crystal & symmetry & case & theory & ionisation energy [eV] \\
\hline
HgS2 & P-421m & (001) surface & ML-r2SCAN meta-GGA & 5.55 \\
SrMgTiGeO$_{6}$ & Pmn2$_{1}$, no. 31 & (210) facet & ML-r2SCAN meta-GGA & 6.40 \\
Al2ZnCd2SiP8 & R3 & (0001) surface & ML-r2SCAN+rVV10 & 5.07 \\
Sr$_{3}$CaSn$_{2}$S$_{8}$ & C2/m, no. 12 & (310) facet & ML-r2SCAN+rVV10 & 5.49 \\
Ba1 H8 Mg2 Mn1 & P$\bar{3}$m1 & (11$\bar{2}$0) surface & ML-r2SCAN meta-GGA & 3.91 \\
Ca$_{2}$PtTeO$_{6}$ & P2$_{1}$/c, no. 14 & (011) facet & ML-r2SCAN+rVV10 & 4.29 \\
Y$_{8}$Al$_{7}$CrO$_{24}$ & P-1, no. 2 & (011) facet & ML-r2SCAN meta-GGA & 5.19 \\
Cd$_{4}$Ga$_{4}$SbAs$_{3}$Se$_{4}$ & P222$_{1}$, no. 17 & (110) facet & ML-r2SCAN+rVV10 & 5.36 \\
Ba$_{3}$MgRu$_{2}$O$_{9}$ & C2/c, no. 15 & (010) facet & ML-r2SCAN+rVV10 & 3.51 \\
Sr(SH)$_{2}$ & P-3m1, no. 164 & (0001) facet & ML-r2SCAN meta-GGA & 5.68 \\
SrNiPuO$_{6}$ & C2/c, no. 15 & (100) facet & ML-r2SCAN meta-GGA & 4.53 \\
Sc$_{2}$Co$_{2}$SeS$_{4}$ & P-3m1, no. 164 & (01-13) facet & ML-r2SCAN meta-GGA & 5.33 \\